ML-r²SCAN+rVV10 on a learned potential's paths gives P migration by the interstitial mechanism in K2PdP2S6 (Pnma) (charge: 1, path: the easiest) a migration barrier of 0.65 eV.
ML-r²SCAN+rVV10 predicts that AgGaI2Br2 (P1) has a hole mass of 1.89 m_e.
ML-PBEsol predicts that intermetallic CoGa<sub>5</sub> (Cmmm) has a phonon-limited resistivity at 300 K of 26.1 μΩ cm.
ML-r2SCAN gives amorphous Si57Ga29Co14 oxide (remark: a learned potential made the glass) a static dielectric constant of 5.87.
ML-r²SCAN+U gives HgV4O10 (C2/m) a plasma frequency of 1.24 eV.
ML-r2SCAN gives the (110) surface plane of HoCo2Sn2AsPd (I4mm) a work function of 4.21 eV.
ML-r2SCAN predicts that LiAlSnS<sub>4</sub> (lithium aluminum tin sulfide) (P-1) has an electronic permittivity by r2SCAN of 4.73.
ML-r2SCAN predicts that amorphous Hf72Zr11Mo11Si6 oxide (remark: a learned potential made the glass) has a static dielectric constant of 18.0.
ML-r2SCAN predicts that the (100) surface of Sm2(HfN2)3 (C2/m) has a surface energy of 1.22 J/m2.
ML-r²SCAN+rVV10 gives K4EuBr6 (R-3c) a mean electron effective mass of 0.41 m_e.
ML-r2SCAN gives a neutral Pt vacancy in UPt6Cu (P4/mmm) (Pt-rich) a formation energy of 1.02 eV.
ML-r²SCAN with hybrid band edges predicts that the a-Si<sub>0.8</sub>In<sub>0.2</sub>O<sub>1.9</sub>–GaN interface (remark: a learned potential made the glass; this method failed a lab check) has an electron barrier of 1.69 eV.